Rough figures, taken from calculations and perturbed at random

Compound & Space group & Case & Method & Result \\
\hline
GaN & - & Al$_\text{Ga}$–Si$_\text{Ga}$ & approximate hybrid DFT (HSE06) & E$_{bind}$ (Fermi energy at the conduction band edge, positive if bound) -0.14 eV \\
HfO2 & Pca21 & F on O's site next to Mg on Hf's site & approximate hybrid DFT (HSE06) & E$_{bind}$ (F$_\text{O}^{-}$ + Mg$_\text{Hf}^{2-}$ → (F$_\text{O}$-Mg$_\text{Hf}$)$^{3-}$, positive if bound) 0.12 eV \\